# Properties predicted by machine learning for materials that may not exist (not simulated directly)

Calculations on a HfRh$_{3}$/diamond(001) stack with ML-r2SCAN with HSE06 band edges (remark: this method failed a lab check) yield an n-type Schottky barrier height of 4.3 eV.
Calculations on Er3Si5 on c-BN(001) with ML-r2SCAN with HSE06 band edges (remark: this method failed a lab check; 4f levels left out) yield an n-type Schottky barrier height of 3.3 eV.
With ML-r2SCAN with HSE06 band edges, we obtain for a TiPt$_{3}$/SiGe(110) stack (remark: this method failed a lab check) an n-type Schottky barrier height of 0.8 eV.
Calculations on a CuZn/Si(111) stack, with Sn segregated at the interface with ML-r2SCAN with HSE06 band edges (remark: this method failed a lab check) yield an n-type Schottky barrier height of 0.6 eV.
Calculations on a VSi$_{2}$/3C-SiC(110) stack with ML-r2SCAN with HSE06 band edges (remark: this method failed a lab check) yield an n-type Schottky barrier height of 0.5 eV.
Calculations on a HfCo/Si(110) stack, with Te segregated at the interface with ML-r2SCAN with HSE06 band edges (remark: this method failed a lab check) yield an n-type Schottky barrier height of 0.2 eV.
With ML-r2SCAN with HSE06 band edges, we obtain for a CaSi$_{2}$/GaN(0001) stack (remark: this method failed a lab check) an n-type Schottky barrier height of 0.6 eV.
Calculations on HfRh3 on SiGe(001) with ML-r2SCAN with HSE06 band edges (remark: this method failed a lab check) yield an n-type Schottky barrier height of 0.7 eV.
With ML-r2SCAN with HSE06 band edges, we obtain for a VPd$_{2}$/SiGe(110) stack (remark: this method failed a lab check) an n-type Schottky barrier height of 0.8 eV.
Calculations on a Zr$_{5}$Si$_{3}$/3C-SiC(110) stack with ML-r2SCAN with HSE06 band edges (remark: this method failed a lab check) yield an n-type Schottky barrier height of 0.5 eV.
With ML-r2SCAN with HSE06 band edges, we obtain for a ZrRuSi/ZnO(0001) stack (remark: this method failed a lab check) an n-type Schottky barrier height of -0.8 eV.
With ML-r2SCAN with HSE06 band edges, we obtain for a ScAg/O-terminated diamond(001) stack (remark: this method failed a lab check) an n-type Schottky barrier height of 3.5 eV.